{"compound": "hexagonal boron nitride", "space_group": "P63mc", "system": "substitutional beryllium impurity at the boron site, under the most favorable growth conditions for the defect", "method": "ML-r2SCAN with HSE06 band edges", "remark": "further charges may be stable", "defect formation enthalpy with the Fermi energy at midgap [eV]": -0.46}